Estimated by a model fitted to DFT

tetragonal HfO₂(001)/cubic GeTe(110) interface / surrogate r2SCAN+rVV10 / separation work: 0.4 J/m2
orthorhombic SrNbO₃(010)/hexagonal Tb(101̄0) interface / surrogate r2SCAN+rVV10 / separation work: 2.9 J/m2
P63/mmc Nb2GaC(0001) on Fd-3m SrPd2(111) / surrogate r2SCAN+rVV10 / separation work: 2.6 J/m2
fcc Pt(111)/orthorhombic BiTi₈O₇(010) interface / surrogate r2SCAN+rVV10 / separation work: 3.6 J/m2
monoclinic As₂Te₃(100)/PbFCl-type LaSF(001) interface / surrogate r2SCAN+rVV10 / separation work: 0.3 J/m2
L12 ScRh₃(100)/cubic NdSe(100) interface / surrogate r2SCAN+rVV10 / separation work: 2.9 J/m2
fcc Cu(110)/rhombohedral KErTe₂(101̄4) interface / surrogate r2SCAN+rVV10 (remark: this method failed a lab check: work of separation) / separation work: 1.2 J/m2
tetragonal TiAlN₂(001) [rock salt (100)]/tetragonal Y₂BiO₂(001) interface / surrogate r2SCAN+rVV10 / separation work: 1.7 J/m2
Fd-3m YRh2(111) on P63/mmc Zn(0001) / surrogate r2SCAN+rVV10 / separation work: 3.1 J/m2
antiperovskite Ti₃AlC(111)/orthorhombic Ca₃VN₃(010) interface / surrogate r2SCAN+rVV10 (remark: this method failed a lab check: work of separation) / separation work: 1.9 J/m2
Ni(001) on a Na₂O(110) substrate / surrogate r2SCAN+rVV10 (remark: this method failed a lab check: a work of adhesion's change between two substrates) / ideal work of separation (W_sep): 1.4 J/m2
tetragonal CdSnP₂(110)/tetragonal Cu₂ZnSiTe₄(110) interface / surrogate r2SCAN+rVV10 / separation work: 0.9 J/m2
Fm-3m HfC(100) on Fm-3m Rh(100) / surrogate r2SCAN+rVV10 / separation work: 3.9 J/m2
orthorhombic LaRh(010)/orthorhombic NiGe(101) interface / surrogate r2SCAN+rVV10 / separation work: 2.5 J/m2
trigonal Sb₂Te(0001)/L12 ThRh₃(111) interface / surrogate r2SCAN+rVV10 / separation work: 2.3 J/m2
R-3m NaHoS2(0001) on I4/mcm CsN3(100) / surrogate r2SCAN+rVV10 / separation work: 0.5 J/m2
rhombohedral NiS(112̄0)/face-centered cubic Ag(111) interface / surrogate r2SCAN+rVV10 / separation work: 1.4 J/m2
Im-3m Na(110) on Pm-3m TiTc(100) / surrogate r2SCAN+rVV10 / separation work: 1.4 J/m2
cubic BeSe(110)/rhombohedral GeTe(112̄0) interface / surrogate r2SCAN+rVV10 / separation work: 0.3 J/m2
tetragonal Cu₂ZnSiTe₄(001)/zinc-blende ZnTe(100) interface / surrogate r2SCAN+rVV10 / separation work: 0.8 J/m2
tetragonal CuAl₂(211)/cubic TaIr₃(111) interface / surrogate r2SCAN+rVV10 / separation work: 4.3 J/m2
orthorhombic TiSi(210)/hexagonal CdS(112̄0) interface / surrogate r2SCAN+rVV10 (remark: this method failed a lab check: work of separation) / separation work: 1.1 J/m2
Au(111) on LaPO4(001) (monazite structure) / surrogate r2SCAN+rVV10 (remark: this method failed a lab check: a work of adhesion's change between two substrates) / ideal work of separation (W_sep): 0.6 J/m2
α-Al(100)/tetragonal CoPt(001) interface / surrogate r2SCAN+rVV10 / separation work: 5 J/m2
orthorhombic Nb₃B₄(001)/orthorhombic Rb₂PtS₂(001) interface / surrogate r2SCAN+rVV10 (remark: this method failed a lab check: work of separation) / separation work: 0.4 J/m2
hexagonal PbI₂(0001)/cubic Si(110) interface / surrogate r2SCAN+rVV10 / separation work: 0.3 J/m2
cubic Ba₂MgWO₆(110)/tetragonal Si₃Ge(112) [diamond structure (110)] interface / surrogate r2SCAN+rVV10 / separation work: 1.7 J/m2
β-K₂SO₄(100)/spinel Mg₂GeO₄(111) interface / surrogate r2SCAN+rVV10 / separation work: 1.4 J/m2
hexagonal Ru(101̄1)/tetragonal Ba₄Sb₂O(101) interface / surrogate r2SCAN+rVV10 (remark: this method failed a lab check: work of separation) / separation work: 1.9 J/m2
tetragonal Hf₅Te₄(110)/cubic CdTe(110) interface / surrogate r2SCAN+rVV10 (remark: this method failed a lab check: work of separation) / separation work: 0.5 J/m2
cubic Co₂MnGa(110)/orthorhombic SiS₂(110) interface / surrogate r2SCAN+rVV10 (remark: this method failed a lab check: work of separation) / separation work: 0.6 J/m2
cubic LaRh₂(111)/TaN(112̄0) [P6̄2m] interface / surrogate r2SCAN+rVV10 / separation work: 2.8 J/m2